Estimates, from a fitted model

For each compound: ML-estimated bandgap [electron-volts]; ML-estimated Debye temperature [K]; ML-estimated thermal conductivity [W/(cm K)]; ML-estimated atomic volume [Å³ per atom]
AgCuS3Zr, 1.36 230 0.0063 19.59
AgEr5S8, 2.33 258 0.0171 22.8
Rb2Ga2As0.7P1.3S9, 2.85 227 0.0085 25.8
Ga0.59In1.41Se3, 2.02 199 0.0099 27.2
Li0.9K0.1I, 5.89 184 0.0081 29.1
ordered Ba0.5Sr0.5F2, 10.42 314 0.0356 17.98
Ti0.2Si0.8O2, 4.88 568 0.0459 13.44
Cl8CsLaSn2, 4.04 168 0.00375 30.0
Ag2GeS4Zn, 2.54 254 0.0074 21.4
Cu3NbS3.7Se0.3, 2.51 289 0.0319 20.4
EuH2NO5, 3.43 324 0.0198 10.37
BaAl4Se6.96S0.04, 3.39 235 0.0070 25.8
OPb2Se (Fm-3m, #225), 0.67 166 0.0143 23.6
As0.96P0.04F5 (P6_3/mmc, #194), 7.55 171 0.0169 14.88
BBrC10Cs6, 3.37 158 0.0103 26.2
Rh0.6164Ti0.0536Se2, 0.79 271 0.0230 20.0
GeRb2Se4Zn, 2.40 174 0.0082 29.6
Ag5CsPdSe5, 0.82 141 0.00218 24.1
HgO0.5S0.5, 1.97 130 0.0117 20.0
KLaSiS4, 3.86 241 0.0118 25.5
Ag2S0.97O0.03, 1.09 158 0.00371 18.78
AgGa4NdS8 (Fddd, #70), 2.75 272 0.0090 21.9
AgBSeTe (Cc, #9), 2.16 193 0.0116 21.3
Sr2.85Ba0.15Bi1.06N0.97O0.05, 0.88 247 0.0124 28.7